Neural-network predictions for materials that may not exist.

formula; theory; unrelaxed work of separation [J/m²]
monolayer phosphorene on Ir(111); ML-r²SCAN+rVV10; 3.42
Ru(0001) contact to ML HfSe₂; ML-r²SCAN+rVV10; 1.37
Co(101̄0) contact to ML SnS₂; ML-r²SCAN+rVV10; 5.77
Ni(100) contact to ML α-In₂Se₃ (tetrahedral In down); ML-r²SCAN+rVV10; 3.63
VN(100) contact to ML SnO; ML-r²SCAN+rVV10; 0.56
Tl(101̄0) contact to ML WSSe (Se side down); ML-r²SCAN+rVV10; 0.37
monolayer BiOI on Sb(01-12); ML-r²SCAN+rVV10; 0.27
Mg(101̄0) contact to ML MoSSe (S side down); ML-r²SCAN+rVV10; 0.71
Ru(101̄0) contact to ML SnS₂; ML-r²SCAN+rVV10; 7.22
HfN(100) contact to ML GaS; ML-r²SCAN+rVV10; 1.91
V(110) contact to ML PdSe₂; ML-r²SCAN+rVV10; 5.47
PtTe₂ contact to ML MoSe₂; ML-r²SCAN+rVV10; 0.28
TiSe₂ contact to ML BiOCl; ML-r²SCAN+rVV10; 0.22
Ag(111) contact to ML InSe; ML-r²SCAN+rVV10; 0.59
monolayer WS2 on TiSe2; ML-r²SCAN+rVV10; 0.28
Sb(0001) contact to ML BiOI; ML-r²SCAN+rVV10; 0.23